non-crystalline S0.51Sb0.27As0.17Se0.05 by ML-r²SCAN+D3 (remark: a learned potential made the glass) → predicted bandgap without tail states 1.8 eV
non-crystalline Y0.43Si0.3Al0.27Ox by ML-r2SCAN (remark: a learned potential made the glass) → predicted bandgap with tail states 4.5 eV
amorphous Si50Y28Sc17Al5 oxide by ML-HSE06 (remark: a learned potential made the glass) → predicted bandgap with tail states 5.7 eV
amorphous As47S49Se4 by ML-HSE06 (remark: a learned potential made the glass) → predicted bandgap without tail states 2.5 eV
non-crystalline La0.67Si0.17Ta0.16Ox by ML-HSE06 (remark: a learned potential made the glass) → predicted bandgap with tail states 5.2 eV
non-crystalline Mg0.55Al0.32Ti0.07Si0.06Ox by ML-HSE06 (remark: a learned potential made the glass) → predicted bandgap with tail states 4.7 eV
non-crystalline silicon yttrium strontium oxynitride (Si0.7Y0.25Sr0.05O0.912N0.608) by ML-HSE06 (remark: a learned potential made the glass) → predicted bandgap with tail states 4.4 eV
non-crystalline La0.81Si0.19Ox by ML-r2SCAN (remark: a learned potential made the glass) → predicted bandgap with tail states 4.0 eV
amorphous Sb50Sr44Al6 oxide by ML-HSE06 (remark: a learned potential made the glass) → predicted bandgap with tail states 4.1 eV
non-crystalline silicon magnesium oxynitride (Si0.79Mg0.21O1.01N0.52) by ML-r2SCAN (remark: a learned potential made the glass) → predicted bandgap with tail states 3.5 eV
non-crystalline silicon tantalum oxynitride (Si0.79Ta0.21O1.052N0.702) by ML-r2SCAN (remark: a learned potential made the glass) → predicted bandgap with tail states 2.3 eV
non-crystalline Se0.64As0.29Te0.07 by ML-r²SCAN+D3 (remark: a learned potential made the glass) → predicted bandgap without tail states 1.6 eV